Machine-learning estimates, not calculations

Within surrogate HSE06, interstitial Cu next to interstitial F in C (space group Fd-3m) (remark: shallow levels aren't counted) is found to have a E(0/-1) − E_VBM of 4.5 eV.
Ca in place of one Al atom paired with a Hf atom occupying an Al site in α-Al2O3 (space group R-3c) was studied in ML-predicted HSE06 (remark: shallow levels aren't counted), where its transition level above valence band (-1/-2) equals 7.75 eV.
Zn at a site normally held by La with Ga occupying one La site as its nearest neighbour in hexagonal La2O3 was studied in ML-estimated HSE06 (remark: shallow levels aren't counted), where its -3/-5 thermodynamic level (from VBM) equals 5.02 eV.
Within surrogate HSE06, a single Ga atom replacing Zn as a nearest neighbour of Sb occupying one Zn site in zinc-blende ZnTe (remark: shallow levels aren't counted) is found to have an energy of the +2/+1 transition above the valence band top of 0.97 eV.
The As_Ge-La_Ge pair in argutite (GeO2) was studied in ML-HSE06 (remark: shallow levels aren't counted), where its ε(+1/0) above the valence band maximum equals 0.61 eV.
An extra F atom between lattice sites and Si on the Ga sublattice side by side in β-Ga2O3 was studied in estimated HSE06 (remark: shallow levels aren't counted), where its +1/0 level relative to the VBM equals 0.94 eV.
Within ML-HSE06, one O atom in place of a host N atom and a single Y atom replacing Al on neighbouring sites in wurtzite AlN (space group P63mc) (remark: shallow levels aren't counted) is found to have a ε(0/-1) referenced to the valence band edge of 4.95 eV.
Within ML-HSE06, the Ga_Mo-Nb_Mo pair in 2H-MoS2 (remark: shallow levels aren't counted) is found to have a (0/-1) level measured from the valence band maximum of 0.11 eV.